Learned estimates of DFT results for real and hypothetical materials (not calculations).

Compound; Symmetry; System; Functional; Remark; Result
Gd4TlAg3Se8; #1; -; ML-r²SCAN and r²SCAN+rVV10; -; optical dielectric constant 8.4
ZnFeF4; #15; (110) face; ML-r²SCAN+U; -; surface energy σ 0.57 J m-2
Mg2ZnSb2; #156; -; ML-r²SCAN+rVV10; -; lattice contribution to the thermal conductivity at room temperature (directional average, single isotope per element, r2SCAN + BTE) 1.22 W/m-K
GeWZnOx glass (Ge:W:Zn = 73:19:8); -; -; ML-DFT-r2SCAN; a learned potential made the glass; zero-frequency dielectric constant 6.88
Al–W–Sb glass (54 at.% Al, 4 at.% W and 42 at.% Sb); -; -; ML-r²SCAN+rVV10; a learned potential made the glass; per-atom formation energy 0.03 eV atom⁻¹
Pb3BiIr4O14; #51; -; ML-DFT-r2SCAN; -; intrinsic resistivity at 300 K 65 uOhm cm
HfSiTiNbOx glass (Hf:Si:Ti:Nb = 61:14:13:12); -; -; ML-r²SCAN+rVV10; a learned potential made the glass; Young's modulus of elasticity 122 GPa
PSiSe; P-1; -; ML-r²SCAN+rVV10; -; lattice contribution to the thermal conductivity at room temperature (directional average, single isotope per element, r2SCAN + BTE) 10.9 W/m-K
GaTaO3; #12; -; ML-DFT-r2SCAN; -; ε_s 23.8
LiZr3Si2C4; #11; -; ML-DFT-r2SCAN; -; bulk elastic modulus 166 GPa
SiBNaTaOx glass (Si:B:Na:Ta = 34:30:24:12); -; -; ML-r²SCAN+rVV10; a learned potential made the glass; mass per unit volume 3.03 g cm⁻³
Fe (110)/orthorhombic perovskite-type YAlO3 (100) interface; -; -; ML-r²SCAN+rVV10 with HSE06 band edges; -; n-type SBH 3.04 eV
CaFe5Al7; #44; -; ML-DFT-r2SCAN; -; plasma frequency 3.30 eV
Bi2OCl4; #11; (100) face; ML-r²SCAN+rVV10; -; surface energy σ 0.19 J m-2
TaPd3 on ZnTe(001); -; -; ML-r²SCAN with HSE06 band edges; this method failed a lab check; n-type SBH 1.34 eV
Ni (111)/Mn5Si3-type Ti5Si3 (10−10) interface; -; -; ML-r²SCAN+rVV10; this method failed a lab check; ideal work of separation (W_sep) 4.54 J m-2